Within ML-r2SCAN+rVV10 with HSE06 band edges, the interface between Zn (0001) and Sn-terminated orthorhombic perovskite-type SrSnO3 (010) is found to have an electron barrier of 0.75 eV.
Within ML-r2SCAN+rVV10 with HSE06 band edges, Cu(111) on PbWO4(001) (scheelite structure) is found to have an electron barrier of 1.38 eV.
the interface between Pb (111) and scheelite-type PbWO4 (001) was studied in ML-r2SCAN+rVV10 with HSE06 band edges, where its electron barrier equals 0.97 eV.
the interface between Y (0001) and β-YF3-type YF3 (010) was studied in ML-r2SCAN+rVV10 with HSE06 band edges, where its electron barrier equals 2.55 eV.
Within ML-r2SCAN+rVV10 with HSE06 band edges, CoAl(110) on CaF2(110) (fluorite structure) is found to have an electron barrier of 3.82 eV.
Within ML-r2SCAN+rVV10 with HSE06 band edges, the interface between Na (110) and Al2O3 (11−20) (corundum type) is found to have an electron barrier of 2.29 eV.
Within ML-r2SCAN+rVV10 with HSE06 band edges, the interface between Ag (001) and olivine-type Mg2SiO4 (100) is found to have an electron barrier of 3.52 eV.
Within ML-r2SCAN+rVV10 with HSE06 band edges, the interface between TiN (001) and scheelite-type PbWO4 (001) is found to have an electron barrier of 0.64 eV.
Within ML-r2SCAN+rVV10 with HSE06 band edges, the interface between CuPd (110) and valentinite-type Sb2O3 (100) is found to have an electron barrier of 1.40 eV.
Within ML-r2SCAN+rVV10 with HSE06 band edges, the interface between TiN (001) and HfO2 (101) (tetragonal zirconia type) is found to have an electron barrier of 1.64 eV.
the interface between Al3Sc (111) and TiO2-terminated cubic perovskite-type SrTiO3 (001) was studied in ML-r2SCAN+rVV10 with HSE06 band edges, where its electron barrier equals 0.06 eV.
Within ML-r2SCAN+rVV10 with HSE06 band edges, the interface between TiN (001) and HfO2 (210) (polar orthorhombic hafnia type) is found to have an electron barrier of 1.79 eV.
the interface between Pb (111) and scheelite-type LiYF4 (101) was studied in ML-r2SCAN+rVV10 with HSE06 band edges, where its electron barrier equals 3.83 eV.
Within ML-r2SCAN+rVV10 with HSE06 band edges, the interface between La (001) and orthorhombic perovskite-type LaScO3 (001) is found to have an electron barrier of 1.30 eV.
Within ML-r2SCAN+rVV10 with HSE06 band edges, the interface between CuPd (110) and wolframite-type MgWO4 (−111) is found to have an electron barrier of 1.07 eV.
Within ML-r2SCAN+rVV10 with HSE06 band edges, the interface between Li (110) and β-YF3-type YF3 (111) is found to have an electron barrier of 2.31 eV.